Machine-learning estimates, not calculations

Task: estimate the surrogate HSE06 result for a complex of B at a Si site and Cl on the Si site in 4H-SiC (remark: shallow levels aren't counted).
Answer: transition level above valence band (-1/-2) 2.92 eV

Task: estimate the ML-estimated HSE06 result for a complex of Fe at a Zr site and substitutional La on the Zr sublattice in monoclinic ZrO2.
Answer: equilibrium binding energy at the host's own trapped hole's level 0.45 eV

Q: What does surrogate HSE06 give for In replacing a Ga atom next to a La_Ga substitution in wurtzite GaN [P63mc]?
A: The binding energy, neutral complex from neutral partners is -0.04 eV.

Task: estimate the ML-HSE06 result for the Se_S-O_i complex in 2H-MoS2 [P63/mmc].
Answer: binding energy (positive if they attract) (between neutral defects) -0.07 eV

Q: What does ML-predicted HSE06 give for the nearest-neighbour configuration of the Ni_i defect and substitutional Mg on the Ga site in β-Ga2O3 (remark: shallow levels aren't counted)?
A: The transition level for +2/+1 relative to the VBM is 0.12 eV.

Q: What does ML-estimated HSE06 give for Ca on In's site next to Fe on In's site in c-In2O3?
A: The binding energy (positive if they attract) (Ca_In(0) + Fe_In(0) → Ca_In–Fe_In(0)) is 0.61 eV.

Task: estimate the ML-predicted HSE06 result for Cr on Si moving with a neighbouring V_Si, q = +1 in Si [Fd-3m] (diamond-cubic).
Answer: migration barrier 1.54 eV

Task: estimate the estimated HSE06 result for a single B atom replacing Al in the first coordination shell of one Nb atom in place of a host Al atom in α-Al2O3 (remark: shallow levels aren't counted).
Answer: ε(-3/-4) referenced to the valence band edge 8.01 eV

Task: estimate the estimated HSE06 result for the 1NN complex of Al at a site normally held by Si with the F_i defect in orthorhombic Si2N2O (remark: shallow levels aren't counted).
Answer: transition level above valence band (-2/-4) 6.59 eV

Q: What does surrogate HSE06 give for a nearest-neighbor pair of a Sn_Hf substitution and O substituting for Hf in baddeleyite-type HfO2?
A: The charge-conserving binding energy for O_Hf(-3) + Sn_Hf(0) → O_Hf–Sn_Hf(-3) is 0.39 eV.

Q: What does ML-HSE06 give for a vacant Zn site with P substituting for Zn as its nearest neighbour in wurtzite ZnO?
A: The binding energy (positive if they attract) (between neutral defects) is 4.86 eV.

Task: estimate the surrogate HSE06 result for a nearest-neighbor pair of an extra, interstitial Mn atom and a Ta atom occupying an Al site in wurtzite AlN.
Answer: binding energy when E_F lies at the valence band's top -2.5 eV

Task: estimate the ML-r2SCAN result for diffusing W interstitials with charge +4 in garnet Y3Al5O12.
Answer: diffusion barrier 1.61 eV

Task: estimate the ML-predicted r2SCAN result for the interstitial As atom with charge +1 in GeO2 (α-quartz).
Answer: migration energy 0.98 eV

Task: estimate the surrogate HSE06 result for a complex of Y substituting for Hf and a vacant Zr site in Hf0.5Zr0.5O2 in hafnia's polar orthorhombic form, with Hf and Zr in alternate (001) planes.
Answer: binding energy (attraction positive) for Y_Hf(-1) + v_Zr(-2) → Y_Hf–v_Zr(-3) 0.1 eV

Q: What does ML-predicted HSE06 give for the Be_Si substitutional defect paired with Al substituting for Si at nearest-neighbour distance in β-Si3N4 (remark: shallow levels aren't counted)?
A: The energy of the +1/0 transition below the conduction band bottom is 5.7 eV.

Task: estimate the estimated r2SCAN result for interstitially diffusing Ru in charge state +2 in YOF [R-3m] (rhombohedral).
Answer: diffusion barrier 2.42 eV

Q: What does surrogate HSE06 give for a nearest-neighbor pair of a lithium atom at an interstitial site and selenium in place of one arsenic atom in zinc-blende GaAs?
A: The binding energy associated with Se_As(+1) + Li_i(+1) → Se_As–Li_i(+2) is -0.42 eV.

Task: estimate the ML-predicted HSE06 result for a Fe atom occupying a Zn site next to a vacancy on the Zn site in InGaZnO4 [P2/m] (an ordered alloy) (remark: shallow levels aren't counted).
Answer: transition level above valence band (0/-1) 0.95 eV

Q: What does surrogate HSE06 give for La in place of one Ge atom beside a F_Ge substitution in diamond-cubic Ge (remark: shallow levels aren't counted)?
A: The +2/0 ionization level above the VBM is 0.28 eV.

Task: estimate the ML-HSE06 result for the N_As-Zn_B pair in zinc-blende BAs.
Answer: stabilization energy of the pair in N_As(0) + Zn_B(-1) → N_As–Zn_B(-1) 1.1 eV

Task: estimate the estimated HSE result for Be on Si's site next to interstitial vanadium (V, which isn't a vacancy) in HfSiO4 [I41/amd] (remark: shallow levels aren't counted).
Answer: transition level ε(0/-) measured from the VBM 4.84 eV

Task: estimate the surrogate HSE06 result for Ru migration by the interstitial mechanism in ZnTe [F-43m] (zinc-blende, charge +4).
Answer: rate-limiting migration barrier 1.49 eV

Task: estimate the surrogate HSE06 result for Sb at a site normally held by Sn as a nearest neighbour of Ge occupying one Sn site in tetragonal rutile SnO2 (remark: shallow levels aren't counted).
Answer: +2/+1 charge-state transition energy above the VBM 0 eV

Q: What does estimated HSE06 give for O on F's site next to interstitial K in CaF2 [Fm-3m] (remark: shallow levels aren't counted)?
A: The E(+1/0) − E_VBM is 3.43 eV.

Task: estimate the surrogate HSE06 result for Na occupying one Mg site directly beside a single Mn atom replacing Mg in rock-salt MgO.
Answer: binding energy (positive if they attract) (Fermi level at the valence band's top) 0.99 eV